Learned estimates of DFT results for known or invented materials (not simulated directly):

| compound | theory | remark | unrelaxed work of separation [J/m²] |
|---|---|---|---|
| film of crystalline NiNbN2 on a-HfO2, with 4.5 interfacial O atoms per nm² | ML-DFT-r2SCAN | a learned potential made the glass | 3.81 |
| film of crystalline HfPbN2 on a-Al2O3, with 4.5 interfacial O atoms per nm² | ML-DFT-r2SCAN | a learned potential made the glass | 3.23 |
| film of AuLa on a-Al2O3 | ML-DFT-r2SCAN | a learned potential made the glass | 2.47 |
| film of crystalline TaHfN2 on a-HfO2, with 2 interfacial O atoms per nm² | ML-DFT-r2SCAN | a learned potential made the glass | 2.95 |
| film of crystalline Nb3Au on a-HfO2, with 2 interfacial O atoms per nm² | ML-DFT-r2SCAN | a learned potential made the glass | 3.16 |
| film of crystalline Al3W on a-SiO2 | ML-DFT-r2SCAN | a learned potential made the glass | 0.93 |
| film of Ga3Hf on a-ZrO2 | ML-DFT-r2SCAN | a learned potential made the glass | 1.28 |
| film of VTi on a-ZrO2 | ML-DFT-r2SCAN | a learned potential made the glass | 4.49 |
| film of Cu3W on a-Al2O3, with 7 interfacial O atoms per nm² | ML-DFT-r2SCAN | a learned potential made the glass | 2.30 |
| film of Bi3Ba on a-ZrO2 | ML-DFT-r2SCAN | a learned potential made the glass | 1.33 |
| film of InNb on a-HfO2, with 7 interfacial O atoms per nm² | ML-DFT-r2SCAN | a learned potential made the glass | 2.54 |
| crystalline OsN on amorphous HfO2 with 7 O/nm² between them | ML-DFT-r2SCAN | a learned potential made the glass | 2.97 |